Approximate values from a learned model (not simulated directly).

Calculations on a boron dopant on a tin site in Be<sub>2</sub>GeSnN<sub>4</sub> (Pc, #7) with an ML model of the study of a defect (r2SCAN, against HSE06's band edges) (remark: further charges may be stable) yield a ΔH<sub>f</sub> of the defect at E<sub>F</sub> = E<sub>VBM</sub> + E<sub>g</sub>/2 in its most favorable growth limit of 1.7 eV.
With ML-r2SCAN with HSE06 band edges, we obtain for a mercury vacancy in ordered Cd<sub>0.75</sub>Hg<sub>0.25</sub>Se (Pm, #6) (Δμ at the growth limit of lowest defect ΔH<sub>f</sub>) (remark: further charges may be stable) a defect formation energy E^f for a mid-gap Fermi level of 1.7 eV.
Calculations on In on Si's site in Ag2CdSiSe3S (Cm) with an ML model of the study of a defect (r2SCAN+rVV10, against HSE06's band edges) (remark: further charges may be stable) yield a ΔH<sub>f</sub> of the defect at E<sub>F</sub> = E<sub>VBM</sub> + E<sub>g</sub>/2 in its most favorable growth limit of 0.3 eV.
With ML-r2SCAN with HSE06 band edges, we obtain for a tellurium vacancy in Y<sub>3</sub>CuGeTe<sub>7</sub> (P6<sub>3</sub>, #173) (Δμ at the growth limit of lowest defect ΔH<sub>f</sub>) (remark: further charges may be stable) a defect formation energy E^f for a mid-gap Fermi level of 1.4 eV.
With ML-r2SCAN with HSE06 band edges, we obtain for N on Se's site in La2O2Se (I4/mmm) (in the growth that favours it most) (remark: further charges may be stable) a defect formation energy E^f for a mid-gap Fermi level of 2.0 eV.
Calculations on hydrogen in an interstitial position in Mg<sub>3</sub>BeGa<sub>8</sub>O<sub>16</sub> (P1, #1) with an ML model of the study of a defect (r2SCAN, against HSE06's band edges) (remark: further charges may be stable) yield a ΔH<sub>f</sub> of the defect at E<sub>F</sub> = E<sub>VBM</sub> + E<sub>g</sub>/2 in its most favorable growth limit of 0.5 eV.
With ML-r2SCAN+rVV10 with HSE06 band edges, we obtain for a tellurium dopant on an antimony site in GaSb (P6<sub>3</sub>mc, #186) (Δμ at the growth limit of lowest defect ΔH<sub>f</sub>) (remark: further charges may be stable) a defect formation energy E^f for a mid-gap Fermi level of 0.6 eV.
With an ML model of the study of a defect (r2SCAN, against HSE06's band edges), we obtain for an oxygen vacancy in ScYO<sub>3</sub> (R-3, #148) (remark: further charges may be stable) a ΔH<sub>f</sub> of the defect at E<sub>F</sub> = E<sub>VBM</sub> + E<sub>g</sub>/2 in its most favorable growth limit of -0.7 eV.
Calculations on a calcium vacancy in NaCaBN<sub>2</sub> (I-4m2, #119) (Δμ at the growth limit of lowest defect ΔH<sub>f</sub>) with ML-r2SCAN with HSE06 band edges (remark: further charges may be stable) yield a defect formation energy E^f for a mid-gap Fermi level of 3.3 eV.
Calculations on fluorine in an interstitial position in MgAl<sub>2</sub>O<sub>4</sub> (Pnma, #62) with an ML model of the study of a defect (r2SCAN, against HSE06's band edges) (remark: further charges may be stable) yield a ΔH<sub>f</sub> of the defect at E<sub>F</sub> = E<sub>VBM</sub> + E<sub>g</sub>/2 in its most favorable growth limit of 3.7 eV.
With ML-r2SCAN with HSE06 band edges, we obtain for a nitrogen dopant on a tellurium site in LaCuTeS (P2<sub>1</sub>/c, #14) (Δμ at the growth limit of lowest defect ΔH<sub>f</sub>) (remark: further charges may be stable) a defect formation energy E^f for a mid-gap Fermi level of 3.2 eV.
Calculations on N vacancy in Na3BN2 (P21/c) (in the growth that favours it most) with ML-r2SCAN with HSE06 band edges (remark: further charges may be stable) yield a defect formation energy E^f for a mid-gap Fermi level of 0.4 eV.
With ML-r2SCAN+rVV10 with HSE06 band edges, we obtain for a native cesium interstitial in Cl6Cs2Pt (Fm-3m) (at the chemical potential limit most favorable to the defect) (remark: further charges may be stable) a defect formation energy E^f for a mid-gap Fermi level of 1.9 eV.
Calculations on indium on the cadmium site in AgCd<sub>2</sub>InS<sub>4</sub> (I-42m, #121) (Δμ at the growth limit of lowest defect ΔH<sub>f</sub>) with ML-r2SCAN with HSE06 band edges (remark: further charges may be stable) yield a defect formation energy E^f for a mid-gap Fermi level of -0.1 eV.
Calculations on interstitial Sn in AgZn2AlS4 (I-4) with an ML model of the study of a defect (r2SCAN+rVV10, against HSE06's band edges) (remark: further charges may be stable) yield a ΔH<sub>f</sub> of the defect at E<sub>F</sub> = E<sub>VBM</sub> + E<sub>g</sub>/2 in its most favorable growth limit of 3.5 eV.
Calculations on an indium dopant on a zinc site in ordered Mg<sub>0.8</sub>Zn<sub>0.2</sub>O (C2/m, #12) (Δμ at the growth limit of lowest defect ΔH<sub>f</sub>) with ML-r2SCAN with HSE06 band edges (remark: further charges may be stable) yield a defect formation energy E^f for a mid-gap Fermi level of 0.5 eV.
Calculations on hydrogen in an interstitial position in In<sub>2</sub>Ga<sub>2</sub>Bi<sub>2</sub>Te<sub>9</sub> (P4/mmm, #123) (Δμ at the growth limit of lowest defect ΔH<sub>f</sub>) with ML-r2SCAN with HSE06 band edges (remark: further charges may be stable) yield a defect formation energy E^f for a mid-gap Fermi level of 1.2 eV.
With ML-r2SCAN with HSE06 band edges, we obtain for hydrogen in an interstitial position in CrMoO<sub>6</sub> (Amm2, #38) (Δμ at the growth limit of lowest defect ΔH<sub>f</sub>) (remark: further charges may be stable) a defect formation energy E^f for a mid-gap Fermi level of -0.3 eV.
With an ML model of the study of a defect (r2SCAN, against HSE06's band edges), we obtain for silicon in an interstitial position in ordered In<sub>0.125</sub>Ga<sub>0.875</sub>As (F-43m, #216) (remark: further charges may be stable) a ΔH<sub>f</sub> of the defect at E<sub>F</sub> = E<sub>VBM</sub> + E<sub>g</sub>/2 in its most favorable growth limit of 3.3 eV.
Calculations on a beryllium dopant on an indium site in InS (Pnnm, #58) with an ML model of the study of a defect (r2SCAN, against HSE06's band edges) (remark: further charges may be stable) yield a ΔH<sub>f</sub> of the defect at E<sub>F</sub> = E<sub>VBM</sub> + E<sub>g</sub>/2 in its most favorable growth limit of 1.7 eV.
With ML-r2SCAN with HSE06 band edges, we obtain for a nitrogen dopant on an arsenic site in MgAs<sub>2</sub> (I4<sub>1</sub>22, #98) (Δμ at the growth limit of lowest defect ΔH<sub>f</sub>) (remark: further charges may be stable) a defect formation energy E^f for a mid-gap Fermi level of 2.4 eV.
Calculations on Sb on Te's site in CdTe (P63mc) with an ML model of the study of a defect (r2SCAN+rVV10, against HSE06's band edges) (remark: further charges may be stable) yield a ΔH<sub>f</sub> of the defect at E<sub>F</sub> = E<sub>VBM</sub> + E<sub>g</sub>/2 in its most favorable growth limit of 0.6 eV.
With an ML model of the study of a defect (r2SCAN+rVV10, against HSE06's band edges), we obtain for a thallium dopant on a lanthanum site in La<sub>3</sub>Al<sub>5</sub>S<sub>12</sub> (Ia-3d, #230) (remark: further charges may be stable) a ΔH<sub>f</sub> of the defect at E<sub>F</sub> = E<sub>VBM</sub> + E<sub>g</sub>/2 in its most favorable growth limit of 0.9 eV.
With an ML model of the study of a defect (r2SCAN+rVV10, against HSE06's band edges), we obtain for hydrogen in an interstitial position in WS<sub>2</sub> (P6<sub>3</sub>/mmc, #194) (remark: further charges may be stable) a ΔH<sub>f</sub> of the defect at E<sub>F</sub> = E<sub>VBM</sub> + E<sub>g</sub>/2 in its most favorable growth limit of 2.3 eV.
Calculations on indium on the lutetium site in InLuO<sub>3</sub> (R32, #155) (Δμ at the growth limit of lowest defect ΔH<sub>f</sub>) with ML-r2SCAN with HSE06 band edges (remark: further charges may be stable) yield a defect formation energy E^f for a mid-gap Fermi level of 0.0 eV.
With ML-r2SCAN with HSE06 band edges, we obtain for Mg on Cu's site in SrCu2O2 (I41/amd) (in the growth that favours it most) (remark: further charges may be stable) a defect formation energy E^f for a mid-gap Fermi level of 2.5 eV.
With ML-r2SCAN with HSE06 band edges, we obtain for sulfur on the silver site in AgBS<sub>2</sub>O<sub>8</sub> (P4/ncc, #130) (Δμ at the growth limit of lowest defect ΔH<sub>f</sub>) (remark: further charges may be stable) a defect formation energy E^f for a mid-gap Fermi level of 3.9 eV.
Calculations on a calcium dopant on a gallium site in AgMg<sub>2</sub>GaTe<sub>4</sub> (I-42m, #121) with an ML model of the study of a defect (r2SCAN+rVV10, against HSE06's band edges) (remark: further charges may be stable) yield a ΔH<sub>f</sub> of the defect at E<sub>F</sub> = E<sub>VBM</sub> + E<sub>g</sub>/2 in its most favorable growth limit of 1.3 eV.
Calculations on silver on the tantalum site in Ag<sub>3</sub>TaTe<sub>4</sub> (P-43m, #215) (Δμ at the growth limit of lowest defect ΔH<sub>f</sub>) with ML-r2SCAN+rVV10 with HSE06 band edges (remark: further charges may be stable) yield a defect formation energy E^f for a mid-gap Fermi level of 1.6 eV.
Calculations on Al on Si's site in Cu2ZnSiTeS3 (Cm) (in the growth that favours it most) with ML-r2SCAN with HSE06 band edges (remark: further charges may be stable) yield a defect formation energy E^f for a mid-gap Fermi level of 0.1 eV.
With ML-r2SCAN+rVV10 with HSE06 band edges, we obtain for copper on the sulfur site in KTb<sub>2</sub>CuS<sub>4</sub> (Cmcm, #63) (Δμ at the growth limit of lowest defect ΔH<sub>f</sub>) (remark: further charges may be stable) a defect formation energy E^f for a mid-gap Fermi level of 2.0 eV.
Calculations on a potassium dopant on a radium site in RaSr<sub>2</sub>AlO<sub>4</sub>F (P-1, #2) (Δμ at the growth limit of lowest defect ΔH<sub>f</sub>) with ML-r2SCAN with HSE06 band edges (remark: further charges may be stable) yield a defect formation energy E^f for a mid-gap Fermi level of -1.0 eV.